Surrogate-model predictions

Formula  Space group  System  Theory  Remark  Result
polar orthorhombic HfO2  Pca21  iron atom occupying a hafnium site next to molybdenum substituting for hafnium  estimated HSE06  -  pair binding energy (Fe_Hf(-2) + Mo_Hf(-4) → Fe_Hf–Mo_Hf(-6)) -0.87 eV
α-Al2O3  -  complex of Li in place of one Al atom and Mn on the Al site  surrogate HSE06  shallow levels aren't counted  position of the +2/+1 level above the VBM 0.28 eV
4H-SiC  -  interstitial C beside substitutional W on the C sublattice  estimated HSE06  -  binding energy associated with W_C(+1) + C_i(0) → W_C–C_i(+1) 1.7 eV
wurtzite AlN  -  single As atom replacing N paired with the Zn-on-Al substitution at nearest-neighbour distance  estimated HSE06  -  energy released by the reaction As_N(+3) + Zn_Al(+1) → As_N–Zn_Al(+4) 2.72 eV